ML estimates for materials that may not exist (not calculations).

Formula & Space group & System & Method & Work function [eV] \\
\hline
Sc2FeCo & I4/mmm & (001)-oriented surface & ML-r2SCAN & 3.53 \\
Lu3Sc3Ni3Pt & Pm-3n & (111)-oriented surface & ML-r2SCAN+rVV10 & 3.16 \\